AgSb₀.₂₅Nb₀.₇₅O₃–Ba₀.₅Sr₀.₅Zr₀.₇₅Sn₀.₂₅O₃ heterointerface, strained to Ba₀.₅Ca₀.₅Sn₀.₇₅Ti₀.₂₅O₃ (001) by an ML model of a dielectric-dependent hybrid + SOC (remark: this method failed a lab check) → conduction band offset (Ba₀.₅Sr₀.₅Zr₀.₇₅Sn₀.₂₅O₃ relative to AgNb₀.₇₅Sb₀.₂₅O₃) 2.6 eV